Estimates for ideal, clean interfaces

Crystal  Theory  Remark  Work of separation [J/m²]
tetragonal Sr4As2O(001)/tetragonal HfO2(001) interface  estimated r²SCAN+rVV10  -  1.2
orthorhombic Ru2Si(010)/cubic LaRh2(100) interface  estimated r²SCAN+rVV10  -  3.55
hexagonal NbSe2(0001)/cubic Be2C(111) interface  estimated r²SCAN+rVV10  this method failed a lab check: work of separation  0.78
W(110) [Im-3m]/orthorhombic SrSi6N8(110) interface  estimated r²SCAN+rVV10  this method failed a lab check: work of separation  3.73
Cr(110) on Li2SiO3(100) (lithium metasilicate structure)  estimated r²SCAN+rVV10  this method failed a lab check: a work of adhesion's change between two substrates  0.73
tetragonal Sn(110)/tetragonal Mo2N(100) interface  estimated r²SCAN+rVV10  -  2.24
cubic RhSi(100)/orthorhombic RuB2(001) interface  estimated r²SCAN+rVV10  -  3.73
hexagonal NiSb(0001)/W(110) [Im-3m] interface  estimated r²SCAN+rVV10  -  4.25
cubic LuRh2(100)/cubic Mo(100) interface  estimated r²SCAN+rVV10  -  4.82
Pmmn Cu3Al(100) on C2/m ZnV2O6(001)  estimated r²SCAN+rVV10  this method failed a lab check: work of separation  0.97
P63/mmc Ti(10-10) on Pmmn Ag3Sn(021)  estimated r²SCAN+rVV10  -  3.3
cubic Xe(111)/rhombohedral NaInS2(10-14) interface  estimated r²SCAN+rVV10  -  0.18